Machine-learning estimates

[ML-r²SCAN with HSE06 band edges] GdAg3Se3 [R-3], interstitial H, in the growth that favours it most (remark: further charges may be stable): E_form (EF at midgap) = 1.66 eV
[ML-r²SCAN+rVV10] CdF2 (111) [Fm-3m] covered by Mg (0001) [P63/mmc], coincidence cell 2 (remark: this method failed a lab check): work of separation = 1.35 J m-2
[ML-r²SCAN with HSE06 band edges] TiNa2GeO5 [P21/c, #14], sodium-site vacancy (V_Na) (remark: further charges may be stable): acceptor ionization energy (0/−) = 1.18 eV
[ML-r2SCAN] BaAl4S7 [P-1] (remark: without LO-TO splitting): highest phonon wavenumber at q = 0 (without LO–TO splitting) = 534 1/cm
[ML-r2SCAN] TiBaSi2O7 [P4/mbm, #127]: static dielectric constant = 10.5
[ML-r²SCAN+rVV10] SnAgLaTe3 [Cmmm, #65], at a temperature of 300 K: lattice contribution to thermal conductivity in the isotopically pure limit = 0.73 W/m·K
[ML-r2SCAN] Y3Ru9Hf3Si2 [P-62m]: ωp = 2.91 eV
[ML-r2SCAN] AlRe on amorphous HfO2 (remark: a learned potential made the glass): unrelaxed interfacial separation energy per unit area = 2.38 J m-2
[an ML model of a dielectric-dependent hybrid + spin-orbit coupling] SrSnO3/K0.5Na0.5SbO3 on Ba0.5Pb0.5Hf0.25Sn0.75O3(001) (remark: this method failed a lab check): conduction-band edge of K0.5Na0.5SbO3 above that of SrSnO3 = -2.15 eV
[ML-r2SCAN] InIr2B2 [I4/mmm, #139]: ωp = 4.48 eV
[ML-r2SCAN] ScTi16P20Rh3 [P4/mbm, #127], neutral scandium-site vacancy (V_Sc), scandium chemical potential at its upper limit: defect formation energy = 3.65 eV
[ML-r²SCAN+rVV10] amorphous Sn0.52Ti0.48O2 (remark: a learned potential made the glass): mass density ρm = 5.40 g/cm³
[ML-r2SCAN] PdBi2Co3Y6Ba8 [R3, #146]: bulk modulus = 23.5 GPa
[an ML model of the study of a defect (r²SCAN, against HSE06's band edges)] TaY3O7 [C2221, #20], tungsten substitutional on yttrium (W_Y) (remark: further charges may be stable): defect formation energy for a midgap Fermi level, minimized over the allowed atomic chemical potentials = 0.17 eV
[ML-r2SCAN] a-ZrO2–crystalline CuIr interface (remark: a learned potential made the glass; this method failed a lab check): Φm,eff = 4.76 eV
[ML-r²SCAN with HSE06 band edges] BeTe (110) contacted by HfRu (remark: this method failed a lab check): n-type Schottky barrier height = 1.50 eV